Formula & Symmetry & System & Functional & Remark & Result \\
\hline
Sc2CoAs & P21/m & - & ML-r2SCAN+rVV10 & - & lead of parallel spins over the best other order -20 meV per magnetic atom \\
AlAs1−xSbx (x = 0.4375)/InN1−xSbx (x = 0.1875) heterostructure, coherently strained to (001)-oriented InP & - & - & ML-HSE06+SOC & - & estimated first layer's gap 1.6 eV \\
AlCrS3 & P21/m & - & ML-r2SCAN+rVV10 & - & largest spin moment within a sphere 2.7 μB \\
SmFeO3 & Pnma & at 300 K & ML-r2SCAN+U & - & four phonon percent of heat carrying phonons scattering 6 \\
Na8ZrMo6O24 & C2/m & - & ML-r2SCAN+SOC & - & r2SCAN gap with the coupling 4.3 eV \\
LaNiAl & Pbcm & - & ML-r²SCAN & - & reflectance (450 nm) 54 % \\
ScPdAu2 & Pmmn & - & ML-r²SCAN & - & elastic constant (C11) 224 GPa \\
MgPd5P & P4/mmm & - & ML-r²SCAN & probably metallic, and in good metals electrons carry most of the heat & minimum lattice thermal conductivity 0.9 W/(m K) \\
Zn2Sn2AsP3 & Imm2 & - & ML-r²SCAN & - & Debye temperature of the mean phonon frequency 389 K \\
K5ZnSi2HO8 & P-4m2 & - & ML-r²SCAN & - & vibrational free energy (50 K) 76 meV/atom \\
MnGa2Zn & Cmcm & - & ML-r²SCAN & - & wavelength (dip in reflectance) 564 nm \\
Rh2Ge on α-Ga2O3(0001) & - & - & ML-r2SCAN with HSE06 band edges & this method failed a lab check & hole barrier 3.1 eV \\